Surrogate-model predictions

With ML-r²SCAN+rVV10, we obtain for rhombohedral RbHoSe2(0001) grown on hexagonal GaS(0001) a separation work of 0.2 J m⁻². Calculations on Ca(111) on a LiNbO3(11−20) substrate with ML-r²SCAN+rVV10 (remark: this method failed a lab check: a work of adhesion's change between two substrates) yield an ideal work of separation (W_sep) of 1.92 J m⁻². Calculations on cubic Ca(111) grown on orthorhombic Mo2C(010) with ML-r²SCAN+rVV10 yield a separation work of 2.78 J m⁻². With ML-r²SCAN+rVV10, we obtain for antifluorite K2S(111) grown on tetragonal GeO2(101) a separation work of 0.5 J m⁻². With ML-r²SCAN+rVV10, we obtain for orthorhombic LaInO3(110) grown on monoclinic AlGa3N4(010) [wurtzite (11-20)] a separation work of 2.27 J m⁻². Calculations on P-3m1 TiTe2(0001) on P4/mmm FePd(101) with ML-r²SCAN+rVV10 yield a separation work of 1.28 J m⁻². Calculations on fcc Au(111) grown on cubic Mo3Ge(100) with ML-r²SCAN+rVV10 yield a separation work of 3.09 J m⁻². Calculations on Mo(110) on B-ended YB2(0001) (aluminium diboride structure) with ML-r²SCAN+rVV10 (remark: this method has passed no lab check, and failed one on pairs that react) yield an ideal work of separation (W_sep) of 6.27 J m⁻². Calculations on P63/mmc Sr(10-10) on P-3m1 Li2CeP2(0001) with ML-r²SCAN+rVV10 (remark: this method failed a lab check: work of separation) yield a separation work of 1.26 J m⁻². With ML-r²SCAN+rVV10, we obtain for hexagonal K3Sb(10-10) grown on cubic PbS(110) a separation work of 0.58 J m⁻². With ML-r²SCAN+rVV10, we obtain for hexagonal WC(10-10) grown on hexagonal WS2(0001) (remark: this method failed a lab check: work of separation) a separation work of 0.43 J m⁻². With ML-r²SCAN+rVV10, we obtain for tetragonal NbPd3(001) grown on CsCl-type YbIn(111) a separation work of 2.88 J m⁻².